Estimated by a model fitted to DFT

ML-predicted r²SCAN+rVV10 predicts that the Os(0001)–Zr-ended orthorhombic perovskite-structured CaZrO$_{3}$(010) interface (remark: this method failed a lab check: a work of adhesion's change between two substrates) has a reversible work per unit area to separate the interface into two free surfaces of 1.8 J m-2.

ML-predicted r²SCAN+rVV10 gives hexagonal Cd(0001) on hexagonal Ti$_{5}$Si$_{3}$(0001) a work per unit area to separate the interface into two free surfaces of 2 J m-2.

ML-predicted r²SCAN+rVV10 gives tetragonal NbAs(001) on tetragonal Ca$_{4}$Sb$_{2}$O(001) (remark: this method failed a lab check: work of separation) a work per unit area to separate the interface into two free surfaces of 2 J m-2.

ML-predicted r²SCAN+rVV10 gives fcc Au(111) on rhombohedral Bi$_{3}$Se$_{4}$(0001) a work per unit area to separate the interface into two free surfaces of 0.7 J m-2.

ML-predicted r²SCAN+rVV10 gives I4/mmm MoSi2(101) on I41/a HfGeO4(112) (remark: this method failed a lab check: work of separation) a work per unit area to separate the interface into two free surfaces of 1.9 J m-2.

ML-predicted r²SCAN+rVV10 gives P63/mmc Mg(10-10) on P6/mmm ZrB2(10-11) a work per unit area to separate the interface into two free surfaces of 2.1 J m-2.

ML-predicted r²SCAN+rVV10 predicts that tetragonal Zr$_{3}$Te(101) on rock-salt LiF(100) (remark: this method failed a lab check: work of separation) has a work per unit area to separate the interface into two free surfaces of 0.4 J m-2.

ML-predicted r²SCAN+rVV10 predicts that the AuZn (100)/BaNiO3 (11-20) interface (remark: this method failed a lab check: work of separation) has a work per unit area to separate the interface into two free surfaces of 1.8 J m-2.